Estimated by a model fitted to DFT

{"formula": "monoclinic HfO₂", "sg": "P2₁/c, monoclinic", "case": "beryllium–manganese defect pair (Be_Hf–Mn_Hf)", "xc": "ML-predicted HSE06 hybrid DFT", "remark": "shallow levels aren't counted", "trap depth Ec − Et (−/2−) [eV]": 3.76}